Machine-learning estimates, not calculations

[ML-estimated HSE06] cubic BAs [F-43m], nearest-neighbor pair of a B atom at an interstitial site and substitutional Al on the B sublattice: energy released by the reaction Al_B(0) + B_i(0) → Al_B–B_i(0) = 0.24 eV
[ML-predicted HSE06] alpha-BeO, B on Be's site next to interstitial C (remark: shallow levels aren't counted): ε(+1/0) referenced to the valence band edge = 5.24 eV
[ML-predicted HSE06] YF3 [Pnma], interstitial Ge diffusion, orthorhombic, charge +4: migration energy = 2.05 eV
[ML-r2SCAN] SiC, S_Si-V_Si pair in the -1 charge state, 4H: activation energy for migration = 4.45 eV
[ML-estimated HSE06] polar orthorhombic HfO2, 1NN complex of substitutional Ti on the Hf site with one Sn atom in place of a host Hf atom: binding energy (positive if they attract) (Sn_Hf(0) + Ti_Hf(0) → Sn_Hf–Ti_Hf(0)) = 0.11 eV
[ML-HSE06] InGaZnO4 [P2/m], 1NN complex of one Ti atom in place of a host Ga atom with B occupying one Ga site, an ordered alloy: binding energy, neutral complex from neutral partners = 0.16 eV
[ML-HSE06] alpha-Al2O3, I on O's site next to Sn on Al's site (remark: shallow levels aren't counted): location of ε(0/-2) above the valence band edge = 7.51 eV
[ML-HSE06] low quartz (SiO2), interstitial Na paired with substitutional Na on the Si site at nearest-neighbour distance: binding energy for Na_Si(-2) + Na_i(+1) → Na_Si–Na_i(-1) = 3.04 eV
[ML-estimated r2SCAN] zinc-blende InP, N interstitial [-1]: migration barrier = 1.55 eV
[ML-estimated HSE06] zinc-blende GaAs [F-43m], complex of substitutional C on the Ga site and one Nb atom in place of a host Ga atom at nearest-neighbour separation: binding energy, neutral complex from neutral partners = 0.37 eV
[surrogate HSE06] wurtzite AlN, B on Al's site next to Fe on Al's site: binding energy (Fermi level at mid-gap) = 0.15 eV
[estimated HSE06] c-Si, Al on Si's site next to Mn on Si's site: complex binding energy with E_F at mid-gap = 0.68 eV